Estimates, from a fitted model

# ML-estimated band gap [eV]; ML-estimated melting temperature [K]
Sm$_2$Hf$_2$Se$_7$ 0.9, 1735
CaS$_{0.06}$O$_{0.94}$ 6.1, 2827
TiAs2S6 1.4, 763
Br6Cs2Ir0.08Os0.92 1.5, 770
CaLa4Sn4O15 4.6, 2103
Cs2LiScI6 3.2, 885
AlTlS2 2.7, 1148
Al$_3$AsSe$_3$ 2.6, 1499
Sb$_{1.96}$Bi$_{0.04}$Se$_3$ 1.1, 873
Er2ZnTe4 1.0, 1495
Dy$_3$Mg$_{0.375}$Sr$_{0.125}$SiS$_7$ 2.7, 1601
S2V2O9 2.5, 951
P$_{0.92}$V$_{0.08}$PdS 1.0, 1069
BaNaO$_4$P 7.1, 1511
Cs$_2$LiS$_4$Ta 3.3, 1136
Cu$_2$GeSe$_{1.27}$S$_{1.73}$ 1.4, 1000
La$_{7.92}$Pr$_{0.08}$Sb$_2$S$_{15}$ 2.2, 1619
LaP$_5$IO$_{11}$ 4.9, 979
Na$_2$EuCdSb$_{1.8}$Bi$_{0.2}$ 0.54, 1052
Sb$_2$Se$_{2.3}$O$_{0.7}$ 1.2, 822
Cu1.72Ag0.08S 2.0, 1205
Na$_3$MgCd$_{12}$SnAs$_{11}$ 0.71, 1073
GaP$_3$N$_3$Cl$_9$ 4.4, 394
Tl1.95Na0.05O3 2.4, 1285
Li$_2$SnHgSe$_3$S 1.7, 972
NaLiMoSe$_4$ 1.6, 793
CuH$_2$Se$_{1.6}$P$_{0.4}$O$_6$ 3.0, 718
Al0.23In0.77P 2.0, 1360
Sr$_2$V$_4$GeS$_{10}$ 0.9, 1484
P$_{0.3}$V$_{0.7}$KI$_2$O$_8$ 2.5, 757
Ca3Ni0.12Cu2.88P4O16 3.0, 1441
Na5Mg2ClO7 5.0, 1134